Estimated by a model fitted to DFT

Task: estimate the ML-HSE result for Mn_{In}–Fe_{i} in bixbyite In2O3 (space group Ia-3).
Answer: Eb (positive if bound) for Mn_{In} (q = 0) + Fe_{i} (q = +2) ⇌ (Mn_{In}-Fe_{i}) (q = +2) 0.58 eV

Q: What does surrogate HSE give for O_{Si}–Sb_{Si} in diamond cubic Si (space group Fd-3m)?
A: The Eb (positive if bound) for O_{Si} (q = 0) + Sb_{Si} (q = +1) ⇌ (O_{Si}-Sb_{Si}) (q = +1) is 1.21 eV.

Q: What does ML-HSE give for C on O's site next to Ca on Sn's site in rutile SnO2 (space group P42/mnm)?
A: The Eb (positive if bound) for neutral pair from neutral constituents is 5.76 eV.

Task: estimate the surrogate HSE result for Be_{Si}–Bi_{Si} in 4H-SiC.
Answer: Eb (positive if bound) for Be_{Si} (q = -2) + Bi_{Si} (q = +1) ⇌ (Be_{Si}-Bi_{Si}) (q = -1) 1.25 eV

Task: estimate the surrogate HSE result for Vac_{O}–Mn_{i} in HfO2 (space group Pca21).
Answer: Eb (positive if bound) for neutral pair from neutral constituents 1.09 eV

Task: estimate the surrogate HSE result for Al_{Zn}–O_{S} in zinc-blende ZnS.
Answer: Eb (positive if bound) for Al_{Zn} (q = +1) + O_{S} (q = 0) ⇌ (Al_{Zn}-O_{S}) (q = +1) 0.2 eV

Q: What does estimated HSE give for As_{Si}–Na_{i} in alpha-quartz SiO2?
A: The Eb (positive if bound) for As_{Si} (q = -1) + Na_{i} (q = +1) ⇌ (As_{Si}-Na_{i}) (q = 0) is 1.65 eV.

Q: What does surrogate HSE give for As_{In}–B_{In} in zinc-blende InP (space group F-43m)?
A: The Eb (positive if bound) for As_{In} (q = 0) + B_{In} (q = 0) ⇌ (As_{In}-B_{In}) (q = 0) is 0.13 eV.

Q: What does ML-estimated HSE give for P_{O}–O_{i} in ZrHfO4 (space group Pc) (ordered alloy structure)?
A: The Eb (positive if bound) for P_{O} (q = +5) + O_{i} (q = 0) ⇌ (P_{O}-O_{i}) (q = +5) is 3.58 eV.

Q: What does ML-HSE give for Si_{N}–Y_{Si} in β-Si3N4 (space group P63/m)?
A: The Eb (positive if bound) for Fermi level in the middle of the gap is 0.72 eV.

Task: estimate the ML-predicted HSE result for Nb_{Al}–Vac_{N} in wurtzite AlN.
Answer: Eb (positive if bound) for neutral pair from neutral constituents 2.6 eV

Q: What does estimated HSE give for Sn_{Ge}–K_{i} in Ge-I?
A: The Eb (positive if bound) for Sn_{Ge} (q = 0) + K_{i} (q = +1) ⇌ (Sn_{Ge}-K_{i}) (q = +1) is 0.06 eV.

Q: What does ML-HSE give for C_{Ce}–H_{i} in ceria (CeO2)?
A: The Eb (positive if bound) for C_{Ce} (q = +2) + H_{i} (q = +1) ⇌ (C_{Ce}-H_{i}) (q = +3) is 0.98 eV.

Task: estimate the surrogate HSE result for Cl_{F}–Lu_{Ca} in cubic CaF2.
Answer: Eb (positive if bound) for Cl_{F} (q = 0) + Lu_{Ca} (q = -1) ⇌ (Cl_{F}-Lu_{Ca}) (q = -1) 0.67 eV

Task: estimate the estimated HSE result for Al_{B}–In_{B} in h-BN.
Answer: Eb (positive if bound) for neutral pair from neutral constituents 0.05 eV

Task: estimate the ML-predicted HSE result for Ga on Mo's site next to interstitial K in 2H-MoS2 (space group P63/mmc).
Answer: Eb (positive if bound) for Ga_{Mo} (q = -3) + K_{i} (q = +1) ⇌ (Ga_{Mo}-K_{i}) (q = -2) 1.36 eV

Task: estimate the surrogate HSE result for N_{O}–Te_{O} in hafnon (HfSiO4).
Answer: Eb (positive if bound) for N_{O} (q = +2) + Te_{O} (q = +2) ⇌ (N_{O}-Te_{O}) (q = +4) 1.45 eV

Q: What does ML-estimated HSE give for Ga_{La}–Si_{La} in A-La2O3?
A: The Eb (positive if bound) for Ga_{La} (q = 0) + Si_{La} (q = +1) ⇌ (Ga_{La}-Si_{La}) (q = +1) is 0.41 eV.

Task: estimate the ML-HSE result for Ca_{Ga}–Cd_{Ga} in beta-Ga2O3 (space group C2/m).
Answer: Eb (positive if bound) for Fermi level at the conduction band minimum -0.44 eV

Task: estimate the estimated HSE result for Na_{Zr}–F_{i} in baddeleyite (ZrO2).
Answer: Eb (positive if bound) for Na_{Zr} (q = -1) + F_{i} (q = 0) ⇌ (Na_{Zr}-F_{i}) (q = -1) 1.48 eV

Q: What does estimated HSE give for B_{Ga}–Ti_{Ga} in hexagonal GaN?
A: The Eb (positive if bound) for B_{Ga} (q = 0) + Ti_{Ga} (q = 0) ⇌ (B_{Ga}-Ti_{Ga}) (q = 0) is 0.15 eV.

Q: What does surrogate HSE give for F_{O}–Cu_{i} in α-Al2O3 (space group R-3c)?
A: The Eb (positive if bound) for F_{O} (q = -1) + Cu_{i} (q = -1) ⇌ (F_{O}-Cu_{i}) (q = -2) is 1.68 eV.

Q: What does surrogate HSE give for Nb_{Ti}–Zn_{Ti} in rutile TiO2?
A: The Eb (positive if bound) for Nb_{Ti} (q = 0) + Zn_{Ti} (q = -2) ⇌ (Nb_{Ti}-Zn_{Ti}) (q = -2) is 0.1 eV.

Q: What does ML-HSE give for S_{O}–Cr_{i} in quartz-type GeO2?
A: The Eb (positive if bound) for S_{O} (q = 0) + Cr_{i} (q = +2) ⇌ (S_{O}-Cr_{i}) (q = +2) is 0.27 eV.

Task: estimate the ML-predicted HSE result for Ag on Zn's site next to B on Zn's site in wurtzite ZnO (space group P63mc).
Answer: Eb (positive if bound) for Ag_{Zn} (q = 0) + B_{Zn} (q = +1) ⇌ (Ag_{Zn}-B_{Zn}) (q = +1) 0.49 eV

Q: What does surrogate HSE give for Hf on Sn's site next to In on Sn's site in α-SnO (space group P4/nmm)?
A: The Eb (positive if bound) for Hf_{Sn} (q = 0) + In_{Sn} (q = -1) ⇌ (Hf_{Sn}-In_{Sn}) (q = -1) is 0.04 eV.

Task: estimate the surrogate HSE result for I_{As}–Vac_{Al} in B3 AlAs.
Answer: Eb (positive if bound) for I_{As} (q = +2) + Vac_{Al} (q = -3) ⇌ (I_{As}-Vac_{Al}) (q = -1) 3.03 eV

Q: What does ML-estimated HSE give for Sn on C's site next to interstitial Be in C (space group Fd-3m)?
A: The Eb (positive if bound) for Sn_{C} (q = 0) + Be_{i} (q = 0) ⇌ (Sn_{C}-Be_{i}) (q = 0) is 0.38 eV.

Task: estimate the ML-estimated HSE result for W_{Cd}–Zr_{Cd} in sphalerite-type CdTe.
Answer: Eb (positive if bound) for Fermi level at the valence band maximum -0.9 eV

Q: What does surrogate HSE give for Hf on W's site next to Sr on W's site in 2H-WSe2 (space group P63/mmc)?
A: The Eb (positive if bound) for Fermi level at the valence band maximum is 1.01 eV.

Task: estimate the surrogate HSE result for Be_{Ga}–Na_{i} in zinc-blende GaAs (space group F-43m).
Answer: Eb (positive if bound) for Fermi level at the valence band maximum 0.34 eV

Task: estimate the ML-HSE result for P_{S}–Se_{S} in 2H-WS2 (space group P63/mmc).
Answer: Eb (positive if bound) for Fermi level at the conduction band minimum -0.05 eV